Surrogate-model predictions

* film of BaO2(001) [I4/mmm] on Ba3GeO(010) [Pnma]: ML-estimated r2SCAN+rVV10 work per unit area to separate the interface into two free surfaces 0.76 J/m²
* film of Co2MnGe(100) [Fm-3m] on NaInSe2(10-14) [R-3m]: ML-estimated r2SCAN+rVV10 (remark: this method failed a lab check: work of separation) work per unit area to separate the interface into two free surfaces 1.87 J/m²
* film of SmRh(110) [Pm-3m] on Ca2AsI(10-14) [R-3m]: ML-estimated r2SCAN+rVV10 (remark: this method failed a lab check: work of separation) work per unit area to separate the interface into two free surfaces 1.08 J/m²
* film of Ag(110) [Fm-3m] on TaBO4(110) [I41/amd]: ML-estimated r2SCAN+rVV10 (remark: this method failed a lab check: work of separation) work per unit area to separate the interface into two free surfaces 0.64 J/m²
* film of Ti8C5(01-12) [R-3m] on Hf3Te2(001) [I4/mmm]: ML-estimated r2SCAN+rVV10 work per unit area to separate the interface into two free surfaces 0.94 J/m²
* film of Er(0001) [P63/mmc] on TbMg(110) [Pm-3m]: ML-estimated r2SCAN+rVV10 work per unit area to separate the interface into two free surfaces 2.1 J/m²
* film of CoPt(001) [P4/mmm] on W(100) [Im-3m]: ML-estimated r2SCAN+rVV10 work per unit area to separate the interface into two free surfaces 5.28 J/m²
* Fm-3m VH2(111) on P-6m2 GaSe(0001): ML-estimated r2SCAN+rVV10 (remark: this method failed a lab check: work of separation) work per unit area to separate the interface into two free surfaces 0.24 J/m²
* film of NiS(02-21) [R3m] on Sc2C(0001) [P-3m1]: ML-estimated r2SCAN+rVV10 work per unit area to separate the interface into two free surfaces 4 J/m²
* film of SnSb2Te4(0001) [R-3m] on KLaS2(0001) [R-3m]: ML-estimated r2SCAN+rVV10 work per unit area to separate the interface into two free surfaces 0.29 J/m²
* film of TaRu(101) [P4/mmm] on Na2PtO2(010) [Immm]: ML-estimated r2SCAN+rVV10 (remark: this method failed a lab check: work of separation) work per unit area to separate the interface into two free surfaces 3.45 J/m²
* film of Au(100) [Fm-3m] on ZnSnP2(100) [I-42d]: ML-estimated r2SCAN+rVV10 (remark: this method failed a lab check: work of separation) work per unit area to separate the interface into two free surfaces 1.47 J/m²
* film of MgCu2(110) [Fd-3m] on Sb2Se3(100) [Pnma]: ML-estimated r2SCAN+rVV10 (remark: this method failed a lab check: work of separation) work per unit area to separate the interface into two free surfaces 1.35 J/m²
* film of YbHg(111) [Pm-3m] on As(0001) [R-3m]: ML-estimated r2SCAN+rVV10 work per unit area to separate the interface into two free surfaces 1.19 J/m²
* film of TiGa3(101) [I4/mmm] on TaN(10-10) [P-62m]: ML-estimated r2SCAN+rVV10 work per unit area to separate the interface into two free surfaces 3.48 J/m²
* film of HoTe(100) [Fm-3m] on Ni3Si(100) [Pm-3m]: ML-estimated r2SCAN+rVV10 work per unit area to separate the interface into two free surfaces 2.59 J/m²